| Crystal | Space group | Method | Transverse sound speed [km/s] |
|---|---|---|---|
| Ca₂ZnW₉ | Cmcm, No. 63 | ML-r2SCAN | 2.22 |
| La₄PdSn₈ | Pmm2, No. 25 | ML-r2SCAN | 2.16 |